Task: estimate the ML-r2SCAN meta-GGA result for a neutral Ge vacancy in Rh3Ge (C2/m) (Ge-rich).
Answer: change in net magnetisation 0.00 μ_B

Task: estimate the ML-r2SCAN meta-GGA result for Hf3Ga3As (Fd-3m).
Answer: Young's modulus 167 GPa

Q: What does ML-r2SCAN meta-GGA give for orthorhombic BaSrSn (#62)?
A: The largest phonon frequency in the Brillouin zone is 135 cm^-1.

Task: estimate the ML-r2SCAN meta-GGA result for V5Ni3Rh4 (P1).
Answer: formation energy with SOC -0.30 eV atom⁻¹

Q: What does ML-r2SCAN meta-GGA give for trigonal CaMgPt₂Ga (#164)?
A: The average elastic wave velocity v_m is 2.12 km s⁻¹.

Task: estimate the ML-r2SCAN meta-GGA result for cubic Ag₄BiSb (#221).
Answer: imaginary part of the interband dielectric function at 0.5 eV 46

Q: What does ML-r2SCAN meta-GGA give for cubic TbSrCo₄ (#216)?
A: The absorption cross section per unit volume of a small sphere in water from 400 to 700 nm is 16.8 μm²/μm³.

Q: What does ML-HSE06 hybrid DFT give for orthorhombic Sr₂LaCu₂GaO₇ (#46)?
A: The optical index n is 2.07.